{"compound": "Al4 Pt1 Ru1 Y2", "space_group": "Amm2", "method": "ML-DFT-r2SCAN", "transverse elastic wave velocity vt [km/s]": 2.74}
{"compound": "Ba2 Pd1 Pt8 Rh3", "space_group": "Cmmm", "method": "ML-DFT-r2SCAN", "transverse elastic wave velocity vt [km/s]": 2.18}
{"compound": "Ba2 Ge3 Pd4 Sb1", "space_group": "P-4m2", "method": "ML-DFT-r2SCAN", "transverse elastic wave velocity vt [km/s]": 1.82}
{"compound": "Al4 Cu1 S8 Sn1", "space_group": "R3m", "method": "ML-DFT-r2SCAN", "transverse elastic wave velocity vt [km/s]": 3.27}